Predictions of a model fitted to DFT

When Mn incorporated on the Ge sublattice in ordered CdGeAs1.5P0.5 [C2, #5] is calculated with ML-r²SCAN+rVV10 with HSE06 band edges (remark: further charges may be stable), the transition level ε(+1/0) measured from the VBM is 0.1 eV.
When amorphous Si17.1Ga9.8Zr5.9Sn2.1O65 is calculated with ML-r2SCAN (remark: a learned potential made the glass), the total dielectric constant (electronic + ionic) is 8.
When the HfBr homobilayer is calculated with ML-r²SCAN+rVV10 (remark: this method failed a lab check), the interlayer separation energy is 0.29 J/m2.
When Ru6W4O27 [C2/m] is calculated with ML-r²SCAN+U, the incompressibility is 99 GPa.
When amorphous Ga–Ca–O–N (39 at.% Ga, 4.3 at.% Ca, 44.2 at.% O and 12.5 at.% N) is calculated with ML-HSE06 (remark: a learned potential made the glass), the estimated electronic gap counting tail states is 3.3 eV.
When the LaAlO3/PbTiO3 interface grown on CaTiO3(001) is calculated with an ML model of a dielectric-dependent hybrid + spin-orbit coupling (remark: this method failed a lab check), the valence band discontinuity ΔEv (positive if higher in LaAlO3) is -1.4 eV.
We ran ML-HSE06 on Cl incorporated on the S sublattice in gallium(III) sulfide [Imm2, #44] (remark: further charges may be stable) and found that its transition level ε(0/-1) measured from the VBM is 2.0 eV.
We ran ML-r²SCAN+rVV10 on TiVTe4 [C2/m, #12] and found that its plasma frequency ωp is 2.5 eV.